All results below come from a machine-learned surrogate that estimates what the named method would give; none is a calculation or measurement. Some random noise has been added.

For reference, the ML-HSE06 binding energy for a single Se atom replacing O next to a single As atom replacing O in LaAlO3 (remark: all defects neutral) is about 1.3 eV.
The entry for one W atom in an interstitial position with Hf substituting for Si as its nearest neighbour in ZrSiO4 records the ML-HSE06 binding energy (energy released when two neutral defects form a neutral pair) as 0.7 eV.
[ML-r2SCAN+rVV10] The relaxed adhesion energy (work per area to split the interface, minimized over which surface keeps the impurity) for the Ni(001)/zinc blende-type SiC(110) interface with a sheet density of 7.5e14 H atoms per cm² (remark: this method failed its lab check) is 2.7 J/m².
Density functional theory with ML-r2SCAN+rVV10 puts the relaxed separation work for Ir(001) on rhombohedral perovskite-type LaAlO3(11-20) with 1.2e15 O atoms per square centimetre where the two meet (remark: this method failed a lab check: a work of adhesion's change between two substrates) at 1.06 J/m2.
With exchange and correlation described by ML-HSE06, the total binding energy (energy released on assembling the neutral cluster from isolated neutral defects) for the AlP2V cluster in Si (Fd-3m) is 4.99 eV.
We consider a layer of Al(001) on a substrate of MoSi2(001) (molybdenum disilicide structure) with B impurities at 6.5e14 cm⁻² sandwiched between them (remark: not checked against measurements), for which the ML-r2SCAN work of separation (relaxed separated slabs minus the joined interface, per unit area, with the impurity on its preferred side) is 1.82 J/m2.
Note on the first-neighbour pair formed by one As atom in place of a host Cd atom and a single Zn interstitial in zinc-blende CdTe: binding energy (separated minus paired, all defects neutral) with ML-HSE06 is 1.7 eV.
The relaxed separation work (lower of the values for leaving the impurity on the film or on the substrate) for Sn(100) on ZrSiO4(100) (zircon structure) with C at 1.38 monolayer coverage where the two meet (remark: this method failed a lab check: a work of adhesion's change between two substrates), according to ML-r2SCAN+rVV10, is about 0.4 J/m2.
Q: What is the ML-r2SCAN+rVV10 impurity-modified work of separation for Na(110) on BaO(001) (rock salt structure) with 7.4e14 atoms/cm² of C trapped beneath the film (remark: this method failed a lab check: a work of adhesion's change between two substrates)? A: 0.3 J/m2.
The table lists the ML-HSE06 interstitial detachment energy (cost of moving the added interstitial far from the cluster, all species neutral) for the complex formed when the W_i defect joins the dopant-decorated vacancy GaV in silicon as about 2.8 eV.
Based on ML-r2SCAN, the segregation energy for the Yb/SiGe(110) interface with an interstitial Zr atom (remark: an idealized interface) is estimated at -0.85 eV.
When an interstitial C atom adjacent to interstitial C in AlN is treated with ML-HSE06, the pair stabilization energy (energy saved by combining two neutral defects into a neutral complex) is 2.71 eV.
The relaxed separation work (lower of the values for leaving the impurity on the film or on the substrate) obtained with ML-r2SCAN for the Cr(110)/SiO2(111) (α-cristobalite structure) junction incorporating Si at 0.11 monolayer coverage (remark: not checked against measurements) is 0.7 J/m².
The ML-r2SCAN interfacial work of separation (both surfaces relaxed, impurity retained by the one that binds it more strongly) for a layer of Al3Sc(111) on a substrate of Ta2C(01-11) (anti-CdI2 structure) with Cl at 4.6 atoms per nm² sandwiched between them (remark: not checked against measurements) is 0.3 J/m2.
